Approximate values: calculated results with some random noise added.

The table lists the approximate r2SCAN+rVV10 with HSE06 band edges conduction band offset ΔEc (positive if lower in the bottom layer) for a HfSeS/HfS2 van der Waals heterostructure as about 0.1 eV.
Applied to a SnS2/Bi2Se3 van der Waals heterostructure, approximate r2SCAN+rVV10 with HSE06 band edges gives the conduction band offset ΔEc (positive if lower in the bottom layer) as 0.3 eV.
In approximate r2SCAN+rVV10 with HSE06 band edges, the conduction band offset ΔEc (positive if lower in the bottom layer) associated with a Mo0.75W0.25S2/GaSe van der Waals heterostructure is about -0.82 eV.
For a SnSe2/Mo0.5W0.5Te2 van der Waals heterostructure (remark: unreliable, as it has next to no gap), we find the approximate r2SCAN+rVV10 with HSE06 band edges conduction band offset ΔEc (positive if lower in the bottom layer) to be -0.86 eV.
For the conduction band offset ΔEc (positive if lower in the bottom layer) for a BN/GaSe van der Waals heterostructure, the approximate r2SCAN+rVV10 with HSE06 band edges value is 2.2 eV.
With approximate r2SCAN+rVV10 with HSE06 band edges, the conduction band offset ΔEc (positive if lower in the bottom layer) for a Bi2Te3/phosphorene van der Waals heterostructure is about -1.38 eV.
Note on a GeBi2Te4/PtS2 van der Waals heterostructure: conduction band offset ΔEc (positive if lower in the bottom layer) with approximate r2SCAN+rVV10 with HSE06 band edges is about -0.50 eV.
We consider a Mo0.5W0.5Te2/PtTeS van der Waals heterostructure (remark: unreliable, as it has next to no gap), for which the approximate r2SCAN+rVV10 with HSE06 band edges conduction band offset ΔEc (positive if lower in the bottom layer) is about 0.97 eV.
Next is GeBi2Te4 on phosphorene, where approximate r2SCAN+rVV10 with HSE06 band edges puts the conduction band offset ΔEc (positive if lower in the bottom layer) at about -1.25 eV.
Our approximate r2SCAN+rVV10 with HSE06 band edges estimate of the conduction band offset ΔEc (positive if lower in the bottom layer) for a Mo0.5W0.5Te2/ZrSeS van der Waals heterostructure (remark: unreliable, as it has next to no gap) is 1.45 eV.
The approximate r2SCAN+rVV10 with HSE06 band edges value of the conduction band offset ΔEc (positive if lower in the bottom layer) for a CF/GaSe van der Waals heterostructure is -0.59 eV.
